# Machine-learning estimates

Task: estimate the ML-r2SCAN result for La14Co8Si2Ni3Ir2 [I4/mmm].
Answer: elastic anisotropy (universal index) 0.33

Task: estimate the ML-r2SCAN result for Zn2SrBaGe2 [P-3m1].
Answer: ρ_calc 5.35 g cm⁻³

Q: What does ML-r2SCAN give for Sc8Pt2Mo [Immm]?
A: The elastic stiffness constant C11 is 149 GPa.

Q: What does ML-r2SCAN give for Pd5Si2 [Cccm]?
A: The small-sphere absorption in water over the 400–700 nm range is 19.1 μm²/μm³.

Task: estimate the ML-r2SCAN result for the (10-1) surface of La2ZnSnO6 [P21/c] (from the bulk band edges).
Answer: electron affinity 2.45 eV

Task: estimate the ML-r2SCAN+rVV10 result for Fm-3m Pt (111) deposited on Pm-3m Mg3NF3 (100).
Answer: shortest interfacial contact distance 2.21 Å

Task: estimate the ML-r2SCAN result for VKRb2O4 [P-1].
Answer: centroid of the phonon DOS 279 1/cm

Q: What does ML-r2SCAN+rVV10 shifted to the HSE06 gap give for LaAuGa2Te4 [I-4]?
A: The long-wavelength limit of the optical refractive index n_∞ is 3.46.

Task: estimate the ML-r2SCAN result for Ag4Nb4Sr3 [Immm].
Answer: elastic stiffness constant C44 25.0 GPa

Q: What does ML-r2SCAN give for Li2P4Pd9 [Cm]?
A: The ε′(633 nm) is -4.2.

Task: estimate the ML-r2SCAN result for Zr2N2Se [Immm] (at 300 K).
Answer: median heat-carrier lifetime 8.8 ps

Task: estimate the ML-r2SCAN+rVV10 result for Cmcm NbB(010) on P2/c InTaO4(010).
Answer: potential step due to the interface dipole 0.29 eV

Q: What does ML-r2SCAN give for Cu4Rh6Ho [P-6m2]?
A: The plasmonic figure of merit −ε′/ε″ at 633 nm is 0.47.

Task: estimate the ML-r2SCAN+rVV10 result for InSeF [P3m1].
Answer: longitudinal sound velocity 3.14 km s⁻¹

Task: estimate the ML-r2SCAN result for Co6CaSiGe2 [P3m1].
Answer: cohesive energy E_c 4.47 eV atom⁻¹

Q: What does ML-r2SCAN+rVV10 give for SnSc2Te4 [C2/m] (at 300 K)?
A: The isochoric heat capacity Cv is 1.27 MJ/(m³ K).

Task: estimate the ML-r2SCAN+rVV10 and r2SCAN result for WAl2S4 [I-42m].
Answer: highest polar LO phonon frequency 511 1/cm

Task: estimate the ML-r2SCAN result for Ru3AsSb2 [P21/m].
Answer: reflectance (λ = 550 nm) 47.8 %

Task: estimate the ML-r2SCAN+U result for Fe2Cs4O5 [P21/c].
Answer: zone-center wavenumber ν_LO of the highest longitudinal mode 723 1/cm

Q: What does ML-r2SCAN give for rubidium metazirconate [Pnma]?
A: The bulk modulus is 43 GPa.

Task: estimate the ML-r2SCAN result for spinel-type Al2HgSe4 (at 300 K).
Answer: heat-capacity-weighted anharmonic linewidth (% of frequency) 2.92

Q: What does ML-r2SCAN give for Au2Pd3Sn2Tl2Ho3Ca4 [I4/mmm]?
A: The lateral contraction ratio ν is 0.291.

Q: What does ML-r2SCAN shifted to the HSE06 gap give for Cs3RbNa4F8 [Cmm2]?
A: The absorption threshold for vertical transitions at α = 1 μm⁻¹ is 7.97 eV.

Q: What does ML-r2SCAN give for Pd3Cu2Hf3Yb5La2 [P-62m]?
A: The lowest principal unscreened plasma frequency is 1.52 eV.